Compound & Space group & Case & Method & IP [eV] \\
\hline
Ti3Pt4Al2Sb2 & I-42m & (001) surface, from the bulk band edges & ML-HSE06 & 4.90 \\
Cs4CuGaTe4 & #23 & (010) surface, from the bulk band edges & ML-r2SCAN+rVV10 & 2.90 \\
Ba2S4Ti & #62 & (001) surface, from the bulk band edges & ML-HSE06 & 5.11 \\
InNbO8Sr4 & #65 & (010) surface, from the bulk band edges & ML-HSE06 & 4.92 \\